Surrogate-model predictions:

* P63/mmc Ti2GaN(0001) on Im-3 IrP3(100): ML-r²SCAN+rVV10 (remark: this method failed a lab check) work of separation 4.23 J/m²